Properties predicted by machine learning for real and hypothetical materials (not simulated directly)

## tetragonal Ba2MgO2Cl2 (space group I4/mmm, no. 139)
ML-r²SCAN results
hole mass (along c): 7 m_e

## InGe2NbO8 (space group I-4m2)
ML-r²SCAN results
hole mass (along c): 5 m_e

## triclinic Cs2Y2Ti7Pb3O24 (space group P-1, no. 2)
ML-r²SCAN results
hole mass (along c): 11 m_e

## trigonal RbK2LuTa2O8 (space group P-3m1, no. 164)
ML-r²SCAN results
hole mass (along c): 4 m_e

## monoclinic Rb4Sb2S5 (space group Cm, no. 8)
ML-r²SCAN+rVV10 results
hole mass (along c): 2.7 m_e

## tetragonal Rb2UF8 (space group I4/mmm, no. 139)
ML-r²SCAN results
hole mass (along c): 12 m_e

## monoclinic C4H14Cl2As2OY (space group C2/c, no. 15)
ML-r²SCAN+rVV10 results
hole mass (along c): 2.2 m_e

## rhombohedral Hg2P6Se9S2 (space group R-3c, no. 167)
ML-r²SCAN+rVV10 results
hole mass (along c): 1.8 m_e

## monoclinic CsNa(N3)3 (space group C2/c, no. 15)
ML-r²SCAN results
hole mass (along c): 12 m_e

## monoclinic Cs8I3BrF4 (space group P2_1/m, no. 11)
ML-r²SCAN+rVV10 results
hole mass (along c): 10 m_e

## monoclinic Pr2W3O12 (space group C2/c, no. 15)
ML-r²SCAN results
hole mass (along c): 6 m_e

## orthorhombic Mg3In2WO9 (space group Immm, no. 71)
ML-r²SCAN results
hole mass (along c): 5 m_e

## hexagonal LaGdH2Te2 (space group P-6m2, no. 187)
ML-r²SCAN results
hole mass (along c): 1.2 m_e

## triclinic Rb2MnNiI6 (space group P-1, no. 2)
ML-r²SCAN results
hole mass (along c): 1.5 m_e

## triclinic Mg2Al3Te4S3 (space group P-1, no. 2)
ML-r²SCAN+rVV10 results
hole mass (along c): 2.5 m_e

## triclinic SrCoH9 (space group P-1, no. 2)
ML-r²SCAN results
hole mass (along c): 2.9 m_e

## triclinic C6H13InO3 (space group P-1, no. 2)
ML-r²SCAN+rVV10 results
hole mass (along c): 3 m_e

## hexagonal CdBi4Ge3O13 (space group P6_3, no. 173)
ML-r²SCAN results
hole mass (along c): 3 m_e

## orthorhombic Ba2CaB6Te12 (space group Pmmm, no. 47)
ML-r²SCAN+rVV10 results
hole mass (along c): 1.9 m_e

## monoclinic Sn3Ge8RuO24 (space group P2_1/c, no. 14)
ML-r²SCAN results
hole mass (along c): 8 m_e

## trigonal Mg2CuO3 (space group P-3m1, no. 164)
ML-r²SCAN+U results
hole mass (along c): 5 m_e

## trigonal Ba3NiGe2O8 (space group P-3m1, no. 164)
ML-r²SCAN results
hole mass (along c): 5 m_e

## trigonal MgHfTeO6 (space group P-31c, no. 163)
ML-r²SCAN results
hole mass (along c): 2.0 m_e

## orthorhombic Rb3WO4F (space group Pnma, no. 62)
ML-r²SCAN results
hole mass (along c): 16 m_e